Estimates, from a fitted model

# ML-estimated room-temperature thermal conductivity [W/(m K)]; ML-estimated shear modulus [GPa]; ML-estimated volume modulus [GPa]
NaYbTe2 1.3 17 35.6
ordered Sr0.25Ca0.75O 8 73 107
KCrTe2 1.9 21 35.9
Ti2PdSe6 4.4 21 40.4
Mg(AlTe2)2 2.3 17 32.2
PO3 (#86) 6.5 20 26.5
Li2SrSiS4 2.3 25 47.1
BaZnAg2As2 1.3 33 57
In0.65B0.35As 5.5 38 81
ScMg2Bi2 3.1 27 43.8
Cd0.88Mn0.12Te 1.7 13 40.1
Ba0.08Zn0.92Se 2.9 26 60
PrBiSe2O 1.4 28 63
OAs2 5.2 16 22.7
SrMg2As2 5.8 38 48.6
Ga2SiS5 2.5 23 39.4